amorphous Hf69Al21Cu10 oxide by ML-r2SCAN+rVV10 (remark: a learned potential made the glass) => elastic modulus (E) 147 GPa
platinum disulfide (Cmcm), pair of Pt_S and S_Pt antisite defects, charge: 0 by ML-r2SCAN+rVV10 => formation energy of a pair of neighbouring anti-site defects 2.92 eV
GaAs0.8125Sb0.1875/Zn0.6875Cd0.3125S0.8125Se0.1875 on GaAs(001) by ML-HSE06 + SOC (remark: this method failed a lab check) => conduction-band offset (Zn0.6875Cd0.3125S0.8125Se0.1875 minus GaAs0.8125Sb0.1875) -0.10 eV
Cu(001) on BaWO4(101) (scheelite structure) by ML-r2SCAN+rVV10 with HSE06 band edges => electron barrier height 2.44 eV
FrK2Sc(PO4)2 (P-3m1) by ML-DFT-r2SCAN => heat of formation -2.77 eV/atom
film of Pt(111) on Ca-ended CaZrO3(010) by ML-r2SCAN+rVV10 with HSE06 band edges => electron barrier height 2.66 eV
Sc2Co3Pd (Amm2), neutral missing palladium atom, Pd-rich growth conditions by ML-DFT-r2SCAN => energy of formation 2.21 eV
Al0.1875Ga0.8125Sb/In0.5Al0.5As0.125P0.875 on GaSb(001) by ML-HSE06 + SOC (remark: this method failed a lab check) => valence-band offset (Al0.1875Ga0.8125Sb minus In0.5Al0.5As0.125P0.875) 0.81 eV
TaMo10 (C2/m) by ML-DFT-r2SCAN => heat of formation -0.04 eV/atom
BaNdInO4 (P2_1/c), neutral missing oxygen atom, O-rich growth conditions by ML-DFT-r2SCAN => energy of formation 4.49 eV
Y3Pd8Cu (R3m) by ML-DFT-r2SCAN => heat of formation -0.69 eV/atom
Co5B2P (I4/mcm), pair of B_Co and Co_B antisite defects, charge: 0 by ML-DFT-r2SCAN => formation energy of a pair of neighbouring anti-site defects 2.84 eV
SrSc2AgGeBS7 (Pnma) by ML-r2SCAN+rVV10 => B0 51.8 GPa
ordered GaGe2SbTe2.5S2.5 (I4/mmm) by ML-r2SCAN+rVV10 => B0 38.1 GPa
hexagonal Mg(10-10)/monoclinic Sc2Si2O7(110) interface by ML-r2SCAN+rVV10 with HSE06 band edges (remark: this method failed a lab check) => electron barrier height 0.92 eV
Cr2Ir2C (R-3m) by ML-r2SCAN, quasi-harmonic to first order => average linear CTE at 300 K (r2SCAN) 6.8 ppm/°C
barium hexafluorohafnate (Cmme), niobium at the hafnium position by ML-DD-RSH-CAM (remark: further charges may be stable) => (0/−1) CTL above the VBM 9.11 eV
AlGeTe (R-3m) by ML-r2SCAN+D4 => B0 29.8 GPa
amorphous Ta62Zr26Al12 oxide by ML-DFT-r2SCAN (remark: a learned potential made the glass) => εs 18.1
Zn3MnVN4 (P21) by ML-DFT-r2SCAN => predicted band gap Eg 0.00 eV
CdNiO3 (R-3) by ML-r2SCAN+U => heat of formation -0.97 eV/atom
Ru(10-10) contact to Bi2Se3 monolayer by ML-r2SCAN+rVV10 with HSE06 band edges (remark: this method failed a lab check) => electron barrier height -0.45 eV
Al2Sn2O7 (Fd-3m) by ML-HSE06 with spin-orbit coupling => predicted band gap Eg 3.58 eV
CuAuSn3 (P-1), (01-1) surface by ML-DFT-r2SCAN => adsorption energy E_ads of N at the r2SCAN level 1.15 eV
amorphous As17Se79S4 by ML-r2SCAN+rVV10 (remark: a learned potential made the glass) => ΔE_form 0.05 eV/atom
amorphous Zn72Mg15Ge8Ga5 oxide by ML-r2SCAN+rVV10 (remark: a learned potential made the glass) => elastic modulus (E) 93 GPa
FePdP6 (C2/m) by ML-DFT-r2SCAN => modulus of rigidity (G) 105 GPa
Ba2Pb(OH)6 (R-3) by ML-r2SCAN+rVV10 => electron effective mass m* 1.02 m₀
amorphous Si67B26Al7 oxynitride with 46% N by ML-DFT-r2SCAN (remark: a learned potential made the glass) => εs 5.61
Ba2CaMnO8 (C2/c) by ML-DFT-r2SCAN => B0 83 GPa
HgAl6GeAs8 (F-43m), (110) surface by ML-DFT-r2SCAN => ionization potential 5.31 eV
OsTe15O48 (R-3) by ML-DFT-r2SCAN => electron effective mass m* 0.73 m₀